ML estimates for possibly hypothetical materials

formula; method; φBn [eV]
Fe (110) coating on 4H-structured SiC (10−10); ML-r2SCAN+rVV10 with HSE06 band edges; 1.52